{"compound": "(0001)-oriented ZnAgMo surface", "space_group": "P6̄m2", "method": "ML-r²SCAN", "surface energy [J/m2]": 1.22}
{"compound": "(010)-oriented W₁₀Si₃B₃ surface", "space_group": "Fmm2", "method": "ML-r²SCAN", "surface energy [J/m2]": 2.80}
{"compound": "(210)-oriented Zn₂Mn₄Ag₅ surface", "space_group": "P1̄", "method": "ML-r²SCAN", "surface energy [J/m2]": 1.15}
{"compound": "(0001)-oriented Sn₃Al₃La₅O₁₈ surface", "space_group": "P3", "method": "ML-r²SCAN", "surface energy [J/m2]": 1.27}
{"compound": "(102)-oriented NiCo₃Ge₃ surface", "space_group": "Pnma", "method": "ML-r²SCAN", "surface energy [J/m2]": 1.66}
{"compound": "(101̄1)-oriented FeZn₃Zr₂ surface", "space_group": "R3̄m", "method": "ML-r²SCAN", "surface energy [J/m2]": 1.76}
{"compound": "(001)-oriented Ti₆C₅O surface", "space_group": "C2/m", "method": "ML-r²SCAN", "surface energy [J/m2]": 2.65}
{"compound": "Ta5ZrN6", "space_group": "C2/m", "system": "(10-1) surface", "method": "ML-PBEsol", "surface energy [J/m2]": 1.54}
{"compound": "(21̄1̄3)-oriented Mo₁₄V₁₄O₇₆Te surface", "space_group": "R3", "method": "ML-r2SCAN+rVV10", "surface energy [J/m2]": 0.52}
{"compound": "(113)-oriented PtZr₄C₂ surface", "space_group": "Cmcm", "method": "ML-r²SCAN", "surface energy [J/m2]": 1.98}
{"compound": "Mg4As4Pb4S3", "space_group": "Pma2", "system": "(010) surface", "method": "ML-r²SCAN", "surface energy [J/m2]": 0.39}
{"compound": "(101̄0)-oriented Fe₂P₃Si surface", "space_group": "P3̄m1", "method": "ML-r²SCAN", "surface energy [J/m2]": 1.46}